{"formula": "Co3Bi4O6F6", "sg": "P63mc", "case": "at 300 K", "xc": "ML-r2SCAN+U", "median relaxation time of heat-carrying phonons [ps]": 6.1}
{"formula": "Ra4AlTaO8", "sg": "Pnma", "case": "at 300 K", "xc": "ML-r2SCAN+U", "median relaxation time of heat-carrying phonons [ps]": 9.8}
{"formula": "Ca4SbPS", "sg": "I4mm", "case": "at 300 K", "xc": "ML-r2SCAN", "median relaxation time of heat-carrying phonons [ps]": 3.29}
{"formula": "Ba2CeCu2AgO6", "sg": "P4/mmm", "case": "at 300 K", "xc": "ML-r2SCAN", "median relaxation time of heat-carrying phonons [ps]": 3.21}
{"formula": "K2Se", "sg": "Fm-3m", "case": "at 300 K", "xc": "ML-r2SCAN+rVV10", "median relaxation time of heat-carrying phonons [ps]": 8.9}
{"formula": "Bi4O5F2", "sg": "P21", "case": "at 300 K", "xc": "ML-r2SCAN", "median relaxation time of heat-carrying phonons [ps]": 7.9}
{"formula": "MnBiSe3O9", "sg": "Pbca", "case": "at 300 K", "xc": "ML-r2SCAN+U", "median relaxation time of heat-carrying phonons [ps]": 8.5}
{"formula": "Rb3Bi2SbTe6", "sg": "P-1", "case": "at 300 K", "xc": "ML-r2SCAN+rVV10", "median relaxation time of heat-carrying phonons [ps]": 8.1}
{"formula": "Mg31ZnS32", "sg": "Pm-3m", "case": "at 300 K", "xc": "ML-r2SCAN", "median relaxation time of heat-carrying phonons [ps]": 14.8}
{"formula": "Zn3BeO4", "sg": "Pmn21", "case": "at 300 K", "xc": "ML-r2SCAN", "median relaxation time of heat-carrying phonons [ps]": 37.5}
{"formula": "LaGdSc2O6", "sg": "R-3c", "case": "at 300 K", "xc": "ML-r2SCAN", "median relaxation time of heat-carrying phonons [ps]": 4.8}
{"formula": "Cd2OS", "sg": "Cmc21", "case": "at 300 K", "xc": "ML-r2SCAN", "median relaxation time of heat-carrying phonons [ps]": 9.9}
{"formula": "Sr3Ga2P4", "sg": "C2/c", "case": "at 300 K", "xc": "ML-r2SCAN", "median relaxation time of heat-carrying phonons [ps]": 14.9}
{"formula": "Bi2Te2Se", "sg": "P21/m", "case": "at 300 K", "xc": "ML-r2SCAN+rVV10", "median relaxation time of heat-carrying phonons [ps]": 5.2}
{"formula": "Sc4N2O3", "sg": "C2/m", "case": "at 300 K", "xc": "ML-r2SCAN", "median relaxation time of heat-carrying phonons [ps]": 9.4}
{"formula": "BaSnAs2Se8", "sg": "P-3", "case": "at 300 K", "xc": "ML-r2SCAN+rVV10", "median relaxation time of heat-carrying phonons [ps]": 1.93}
{"formula": "MnBaSc4S8", "sg": "F-43m", "case": "at 300 K", "xc": "ML-r2SCAN", "median relaxation time of heat-carrying phonons [ps]": 16.2}
{"formula": "ZnBe3Se4", "sg": "Pmn21", "case": "at 300 K", "xc": "ML-r2SCAN", "median relaxation time of heat-carrying phonons [ps]": 66}
{"formula": "Ho2Fe(SO4)2(TeO3)2", "sg": "P-1", "case": "at 300 K", "xc": "ML-r2SCAN", "median relaxation time of heat-carrying phonons [ps]": 6.3}
{"formula": "In4SnSe2S2", "sg": "P2", "case": "at 300 K", "xc": "ML-r2SCAN+rVV10", "median relaxation time of heat-carrying phonons [ps]": 28.6}
{"formula": "EuMgSbF", "sg": "P4/nmm", "case": "at 300 K", "xc": "ML-r2SCAN", "median relaxation time of heat-carrying phonons [ps]": 9.9}
{"formula": "Ba5Sb3F", "sg": "I4/mcm", "case": "at 300 K", "xc": "ML-r2SCAN+rVV10", "median relaxation time of heat-carrying phonons [ps]": 4.05}
{"formula": "Ba3GaN3", "sg": "Cmcm", "case": "at 300 K", "xc": "ML-r2SCAN", "median relaxation time of heat-carrying phonons [ps]": 5.6}
{"formula": "La4Co4SeS3O24", "sg": "P-31c", "case": "at 300 K", "xc": "ML-r2SCAN+U", "median relaxation time of heat-carrying phonons [ps]": 3.82}